Estimated by a model fitted to DFT

bixbyite In2O3, N on O's site next to Ti on In's site / estimated HSE06 (remark: shallow levels aren't counted) / energy of the +2/0 transition below the conduction band bottom 1.08 eV
sapphire (Al2O3), nearest-neighbor pair of a N_i interstitial and an extra, interstitial H atom / surrogate HSE06 (remark: shallow levels aren't counted) / E_C − ε(+2/+1) 5.84 eV
bulk 2H-WS2, Li on W's site next to Mo on W's site / ML-predicted HSE06 (remark: shallow levels aren't counted) / -1/-2 level below the conduction band minimum 0.8 eV
wurtzite GaN, yttrium replacing a gallium atom beside manganese at a gallium site / surrogate HSE06 (remark: shallow levels aren't counted) / ε(+2/+1) measured down from the conduction band edge 2.81 eV
monoclinic ZrO2 (P21/c), Be on Zr's site next to N on O's site / surrogate HSE06 (remark: shallow levels aren't counted) / transition level below conduction band (+2/+1) 3.04 eV
hexagonal La2O3 (P-3m1), nickel atom at an interstitial site beside a vacant lanthanum site / estimated HSE06 (remark: shallow levels aren't counted) / charge transition level (0/-1) below the conduction band minimum 3.75 eV
alpha-quartz SiO2 (P3221), B on Si's site next to Ca on Si's site / surrogate HSE06 (remark: shallow levels aren't counted) / transition level below conduction band (+1/0) 6.93 eV